# Learned estimates of DFT results for possibly hypothetical materials (not first-principles results)

rhombohedral Al2 Ga1 S6 Y1 (R$\bar{3}$), for T = 300 K; ML-r2SCAN; isotopically pure lattice thermal conductivity: 2.39 W/m·K
cubic Cu6 Ge1 S8 W1 (F$\bar{4}$3m), paired W-on-S and S-on-W antisites, charge: 0; ML-r²SCAN+rVV10; total energy change on exchanging the positions of two nearby atoms: 7.85 eV
Fd$\bar{3}$m Si(100) grown on P4$_2$/mnm NiF$_2$(100); ML-r²SCAN+rVV10 with HSE06 band edges; VBO (film relative to the substrate): 3.49 eV
HfTiO4 (Pca21); ML-r2SCAN; incompressibility: 198 GPa